Surrogate-model predictions (not first-principles results).

[ML-TASK] Ag2InAlTe4 [P2_1/c, No. 14]: predicted electronic band gap = 1.74 eV
[an ML model of a dielectric-dependent hybrid + SOC] junction between SrTiO3 and SrxPb1−xZrO3 (x = 0.5), (001) orientation, at the in-plane lattice constant of NdScO3 (remark: this method failed a lab check): hole barrier from SrTiO3 into Sr0.5Pb0.5ZrO3 = -0.57 eV